Similarly, the ML-estimated electron affinity of SnNa5CBr3N2 is 0.82 eV.